Rough figures, taken from calculations and perturbed at random

| compound | case | method | remark | result |
|---|---|---|---|---|
| polar orthorhombic HfO2 | substitutional Al on the Hf site and a single Y atom replacing Hf on neighbouring sites | approximate HSE06 | the host may rearrange around Al_Hf–Y_Hf(+2); the host may rearrange around Al_Hf(+1); the host may rearrange around Y_Hf(+1) | energy gain upon Al_Hf(+1) + Y_Hf(+1) → Al_Hf–Y_Hf(+2) 1.11 eV |
| silicon | Zn substituting for Si beside Pt substituting for Si | approximate HSE06 | - | energy gain upon Pt_Si(+1) + Zn_Si(-1) → Pt_Si–Zn_Si(0) 1.97 eV |
| 4H-silicon carbide | complex formed by vanadium substituting for Si and interstitial C | approximate HSE06 | - | binding energy Eb (> 0 is attractive) for vanadium_Si^0 + C_i^1+ ⇌ (vanadium_Si–C_i)^1+ 1.85 eV |